C10H9FO5 (P-1) by ML-r²SCAN+SOC → valence spin splitting coefficient α 0.000 eV Å
CrCo₂Mo₄Ru (P4/mmm) by ML-r2SCAN → width of hyperbolic range 0.00 eV